Estimated by a model fitted to DFT

When TiAl3(112) (I4/mmm) with a CuAu3(111) (Pm-3m) overlayer is calculated with estimated r²SCAN+rVV10, the interface separation energy is 3.11 J/m2.
When TlSbTe2(0001) (R-3m) with a MgCu2(111) (Fd-3m) overlayer is calculated with estimated r²SCAN+rVV10 (remark: this method failed a lab check: work of separation), the interface separation energy is 0.95 J/m2.
When P63/mmc Mg(0001) on Cmcm Y3Ge4(001) is calculated with estimated r²SCAN+rVV10, the interface separation energy is 1.39 J/m2.
We ran estimated r²SCAN+rVV10 on ThTe(111) (Pm-3m) with a VTc(111) (Pm-3m) overlayer and found that its interface separation energy is 3.65 J/m2.
We ran estimated r²SCAN+rVV10 on P-3m1 TiTe2(0001) on Pmn21 Ag3AsS4(010) (remark: this method failed a lab check: work of separation) and found that its interface separation energy is 0.33 J/m2.
We ran estimated r²SCAN+rVV10 on P63/mmc Be(0001) on Pm-3m ScPd3(110) and found that its interface separation energy is 3.76 J/m2.
We ran estimated r²SCAN+rVV10 on AlInN2(010) (Pmc21) [wurtzite (10-10)] with a TiAl3(112) (I4/mmm) overlayer (remark: this method failed a lab check: work of separation) and found that its interface separation energy is 2.32 J/m2.
We ran estimated r²SCAN+rVV10 on ZnS(110) (F-43m) with a VIr3(110) (Pm-3m) overlayer (remark: this method failed a lab check: work of separation) and found that its interface separation energy is 2.44 J/m2.